Properties predicted by machine learning for materials that may not exist:

Calculations on monoclinic Cd2GeO4 (C2/c) with ML-DFT-r2SCAN yield an electronic dielectric constant of 4.27.
Calculations on monoclinic NbInBa2O6 (P21/c) with ML-DFT-r2SCAN yield an average LTC at room temperature excluding isotope scattering, from r2SCAN Boltzmann transport calculations of 3.10 W/mK.
With ML-DFT-HSE06, we obtain for Ba3Sr9Ca2Se9O5 (P4/nmm) a predicted bandgap energy of 2.81 eV.
Calculations on LaOF(001) deposited on BiSe2(10-1) with ML-r2SCAN+rVV10 with HSE06 band edges yield a VBM of the film relative to the substrate of -1.79 eV.
With ML-DFT-r2SCAN, we obtain for the a-SiO2/a-HfO2 heterostructure with a ternary oxide interlayer of 50 cation% Ba and 50 cation% V (remark: a learned potential made the glass; this method failed a lab check; the HfO2 is largely crystalline) a Vt shift of -0.775 V.
With ML-DFT-r2SCAN, we obtain for the point defect V_S^× in cubic Zn3Ce3S (Fd-3m) (μ_S at the S-rich limit) an E_f of 5.07 eV.
Calculations on K(110)/SiO2(001) (α-cristobalite structure) with ML-r2SCAN+rVV10 with HSE06 band edges yield a Schottky barrier height for electrons of 2.20 eV.
Calculations on orthorhombic ZnCsSbTe3 (Cmcm) with ML-r2SCAN+rVV10 yield a formation enthalpy of -0.61 eV/atom.
Calculations on the In0.0625Al0.6875Ga0.25Sb–Al0.625Ga0.375As0.625Sb0.375 heterointerface grown on InP0.8125Sb0.1875(110) with ML-HSE06 + spin-orbit coupling (remark: this method failed a lab check) yield a VBM of the first layer relative to the second layer of 0.38 eV.
Calculations on monoclinic In3YO6 (P2/c) with ML-DFT-r2SCAN yield an electronic dielectric constant of 4.29.
Calculations on monoclinic IrRu3Y2 (C2/m) with ML-DFT-r2SCAN yield a plasma frequency of 3.19 eV.
Calculations on triclinic Pt4Ti2ZrSb4 (P1) with ML-DFT-HSE06 yield a predicted bandgap energy of 1.31 eV.
Calculations on orthorhombic Ta2Ti2ZnNi2O12 (Pnnn) with ML-r2SCAN+U (remark: without LO-TO splitting) yield an ω_max(Γ) of 862 cm⁻¹.
Calculations on orthorhombic ordered Ba0.25Ca0.75Se (010) (Cmmm) with ML-r2SCAN+rVV10 yield a surface energy σ of 0.50 J m⁻².
Calculations on the β-(InxGa1−x)2O3 (x = 0.125)–β-Al1.25In0.25Ga0.5O3 heterointerface grown on β-Ga2O3(010) with an ML model of a dielectric-dependent hybrid + spin-orbit coupling (remark: this method failed a lab check) yield a CBM of the second layer relative to the first layer of 0.98 eV.
With ML-DFT-r2SCAN, we obtain for tetragonal In3AgAs2Se2 (P-4m2) a r2SCAN high-frequency relative permittivity of 11.2.
With ML-DFT-r2SCAN, we obtain for rhombohedral TcBaLi3N3 (R-3) an electron effective mass of 1.96 m0.
With ML-HSE06 + spin-orbit coupling, we obtain for the ZnxCd1−xSe (x = 0.3125)–In0.75Al0.25As0.75P0.25 heterointerface grown on InP(001) (remark: this method failed a lab check) a CBM of the second layer relative to the first layer of 0.18 eV.
Calculations on tetragonal Ru2MnO6 (P42/mnm) with ML-r2SCANh yield a predicted bandgap energy of 0.44 eV.
Calculations on O_i migration in monoclinic SnNi3O5 (P21/m) (path: the easiest) with ML-r2SCAN+U on a learned potential's paths yield a migration energy of 1.03 eV.
With ML-HSE06 + spin-orbit coupling, we obtain for the InxGa1−xAs (x = 0.9375)–MgS1−xTex (x = 0.5625) heterointerface grown on InAs(001) (remark: this method failed a lab check) a VBM of the first layer relative to the second layer of 0.89 eV.
Calculations on CuPN2(110) deposited on TiP2S6(110) with ML-r2SCAN+rVV10 with HSE06 band edges yield a VBM of the film relative to the substrate of 0.82 eV.
With ML-DFT-r2SCAN, we obtain for rhombohedral Ta11AlN12 (10-10) (R32) an E_vac − EF of 4.60 eV.
With ML-DFT-r2SCAN, we obtain for rhombohedral ordered Ga0.25Al1.75O3 (R-3) an orientation-averaged linear expansion coefficient α(300 K) of 5.7 ppm/K.